Surrogate-model predictions

- tetragonal ZnGa₂Se₄ (100) deposited on monoclinic ZnWO₄ (010): ML-estimated r2SCAN+rVV10 work of separation (WoS) 0.22 J/m2
- cubic BAs (111)B deposited on fluorite ThO₂ (111): ML-estimated r2SCAN+rVV10 work of separation (WoS) 1.07 J/m2
- Fm-3m BaS(100) on P-3m1 SrZn2P2(10-11): ML-estimated r2SCAN+rVV10 work of separation (WoS) 0.47 J/m2
- α-Ti₃SiC₂ (0001) deposited on trirutile Bi₂MgO₆ (101): ML-estimated r2SCAN+rVV10 (remark: this method failed a lab check: work of separation) work of separation (WoS) 7.59 J/m2
- Cmcm Y3Ge4(001) on Fm-3m Rh2P(110): ML-estimated r2SCAN+rVV10 work of separation (WoS) 2.83 J/m2
- C-type Ho₂O₃ (100) deposited on hexagonal GaN (11-20): ML-estimated r2SCAN+rVV10 work of separation (WoS) 1.29 J/m2
- Al (111) on a PdCoO₂ (01−12) substrate: ML-estimated r2SCAN+rVV10 (remark: this method has passed no lab check, and failed one on pairs that react) interfacial cleavage energy 2.57 J/m2
- orthorhombic TiGe₂ (010) deposited on orthorhombic CsS (010): ML-estimated r2SCAN+rVV10 (remark: this method failed a lab check: work of separation) work of separation (WoS) 0.78 J/m2
- Be(0001) on Sb2O3(100) (valentinite structure): ML-estimated r2SCAN+rVV10 (remark: this method failed a lab check: a work of adhesion's change between two substrates) interfacial cleavage energy 0.25 J/m2
- cubic Rb₂Se (111) deposited on orthorhombic Ca₃VN₃ (010): ML-estimated r2SCAN+rVV10 work of separation (WoS) 0.43 J/m2
- α-W (100) deposited on rhombohedral Ni₃Se₂ (10-11): ML-estimated r2SCAN+rVV10 work of separation (WoS) 3.24 J/m2
- cubic CaS (100) deposited on cubic NaBr (100): ML-estimated r2SCAN+rVV10 work of separation (WoS) 0.76 J/m2
- D022 NbGa₃ (001) deposited on orthorhombic ZnGeN₂ (010): ML-estimated r2SCAN+rVV10 (remark: this method failed a lab check: work of separation) work of separation (WoS) 2.31 J/m2
- tetragonal WSi₂ (001) deposited on body-centered tetragonal In (110): ML-estimated r2SCAN+rVV10 work of separation (WoS) 1.64 J/m2
- Cmcm ScGe2(021) on Fm-3m Pd(100): ML-estimated r2SCAN+rVV10 work of separation (WoS) 3.74 J/m2
- F-43m LiAlGe(110) on R-3m RbSmSe2(10-14): ML-estimated r2SCAN+rVV10 work of separation (WoS) 0.67 J/m2
- hexagonal TaB₂ (10-11) deposited on tetragonal Ca₄Sb₂O (001): ML-estimated r2SCAN+rVV10 (remark: this method failed a lab check: work of separation) work of separation (WoS) 1.12 J/m2
- γ-Li₃PO₄ (110) deposited on orthorhombic CaNb₂O₄ (010): ML-estimated r2SCAN+rVV10 work of separation (WoS) 1.51 J/m2
- fcc Cu (110) deposited on tetragonal CuGaSe₂ (110): ML-estimated r2SCAN+rVV10 (remark: this method failed a lab check: work of separation) work of separation (WoS) 1.55 J/m2
- fcc Pd (110) deposited on CaCu5-type YCo₅ (10-10): ML-estimated r2SCAN+rVV10 work of separation (WoS) 3.98 J/m2
- orthorhombic RuB₂ (110) deposited on tetragonal LaOCl (001): ML-estimated r2SCAN+rVV10 (remark: this method failed a lab check: work of separation) work of separation (WoS) 0.45 J/m2
- cubic FeCo (110) deposited on cubic PbS (110): ML-estimated r2SCAN+rVV10 (remark: this method failed a lab check: work of separation) work of separation (WoS) 1.84 J/m2
- monoclinic Sr₂Ru₃O₁₀ (100) deposited on fcc Pt (100): ML-estimated r2SCAN+rVV10 work of separation (WoS) 1.55 J/m2
- Fm-3m VH2(111) on P4/mmm PdHg(101): ML-estimated r2SCAN+rVV10 work of separation (WoS) 1.71 J/m2